Sr-Ga compound SrGa [Pm-3m, cubic] by ML-DFT-r2SCAN => interband contribution to ε_2 at 0.5 eV 21.8
Y3Ba3PdSi2 (yttrium barium palladium silicide) [P-62m, hexagonal] by ML-DFT-r2SCAN => interband contribution to ε_2 at 0.5 eV 28.8
Zr-Ga-Al compound Zr6Ga2Al [P-62m, hexagonal] by ML-DFT-r2SCAN => interband contribution to ε_2 at 0.5 eV 52
HfIr12In3B2 (hafnium iridium indium boride) [P-4m2, tetragonal] by ML-DFT-r2SCAN => interband contribution to ε_2 at 0.5 eV 73
Cr-Rh-Pt compound CrRh3Pt4 [I4/mmm, tetragonal] by ML-DFT-r2SCAN => interband contribution to ε_2 at 0.5 eV 183
Ba4SbO [Cmcm, orthorhombic] by ML-DFT-r2SCAN => interband contribution to ε_2 at 0.5 eV 17.6
Mg-Zn-Ni-Au compound Mg2Zn4Ni2Au9 [P3m1, trigonal] by ML-DFT-r2SCAN => interband contribution to ε_2 at 0.5 eV 115
ScZnFe3Ni3PtRh19 [Cm] by ML-DFT-r2SCAN => interband contribution to ε_2 at 0.5 eV 184
Ag-Zn compound AgZn3 [Pmmn, orthorhombic] by ML-DFT-r2SCAN => interband contribution to ε_2 at 0.5 eV 37.2
Sc-Rh-Al compound ScRhAl5 [P4/mmm, tetragonal] by ML-DFT-r2SCAN => interband contribution to ε_2 at 0.5 eV 24.6
CeCr4Si (cerium chromium silicide) [P2_1/m, monoclinic] by ML-DFT-r2SCAN => interband contribution to ε_2 at 0.5 eV 57
La-Zn compound La4Zn5 [P6_3/mmc, hexagonal] by ML-DFT-r2SCAN => interband contribution to ε_2 at 0.5 eV 96
CeNi4Ga [Cmmm] by ML-DFT-r2SCAN => interband contribution to ε_2 at 0.5 eV 91
CaMgPd2Ga2 [P-3m1] by ML-DFT-r2SCAN => interband contribution to ε_2 at 0.5 eV 44.9
Hf4InSb (hafnium indium antimonide) [P4/mcc, tetragonal] by ML-DFT-r2SCAN => interband contribution to ε_2 at 0.5 eV 42.9
Ca6Ti2Al6CuGe3 [I4/m, tetragonal] by ML-DFT-r2SCAN => interband contribution to ε_2 at 0.5 eV 28.4
Sr2Pt4ZnGe3 (strontium platinum zinc germanide) [P-4m2, tetragonal] by ML-DFT-r2SCAN => interband contribution to ε_2 at 0.5 eV 75
Y-Rh compound Y7Rh3 [C2/m, monoclinic] by ML-DFT-r2SCAN => interband contribution to ε_2 at 0.5 eV 66
BaCaN (barium calcium nitride) [R3m, rhombohedral] by ML-r²SCAN+rVV10 => interband contribution to ε_2 at 0.5 eV 2.88
Ru3CuTa4 [Pmmm] by ML-DFT-r2SCAN => interband contribution to ε_2 at 0.5 eV 79
Ca-Au-Ga-Al compound CaAuGaAl [Amm2, orthorhombic] by ML-DFT-r2SCAN => interband contribution to ε_2 at 0.5 eV 33.5
Hf4Cr2Si7Ge3 [P63mc] by ML-DFT-r2SCAN => interband contribution to ε_2 at 0.5 eV 63
Zn-Mo-Ir compound ZnMo2Ir3 [P4/mmm, tetragonal] by ML-DFT-r2SCAN => interband contribution to ε_2 at 0.5 eV 42.0
Zr-Mo compound ZrMo2 [Fd-3m, cubic] by ML-DFT-r2SCAN => interband contribution to ε_2 at 0.5 eV 29.8